Surrogate-model predictions

Calculations on diffusion of the In(Si)-V(Si) complex in NiSi2 (nickel disilicide) [Fm-3m, no. 225] (fluorite-type) with ML-predicted r2SCAN yield a migration barrier of 1.98 eV.
With ML-estimated HSE06, we obtain for W migration by the interstitial mechanism in Y3Al5O12 [Ia-3d] (garnet, charge +6) a migration barrier of 1.94 eV.
With ML-HSE06, we obtain for diffusion of the I(P)-V(P) complex in InP (indium phosphide) (q = +1) a migration barrier of 2.51 eV.
With estimated r2SCAN, we obtain for migration of the zirconium interstitial in GaP (gallium phosphide) (q = +1) a migration barrier of 1.9 eV.
Calculations on diffusion of the Al(Si)-V(Si) complex in NiSi (nickel monosilicide) [Pnma, no. 62] (orthorhombic) with estimated r2SCAN yield a migration barrier of 1.7 eV.
Calculations on Co migration by the interstitial mechanism in SnO2 [P42/mnm] (rutile, charge +1) with ML-estimated r2SCAN yield a migration barrier of 0.51 eV.
With ML-estimated r2SCAN, we obtain for C migration by the interstitial mechanism in Si2N2O [Cmc21] (orthorhombic, charge 0) a migration barrier of 1.95 eV.
With ML-predicted r2SCAN, we obtain for Na migration by the vacancy mechanism in AlN [P63mc] (wurtzite, on Al's site, paired with a vacancy of Al, charge -5) a migration barrier of 2.5 eV.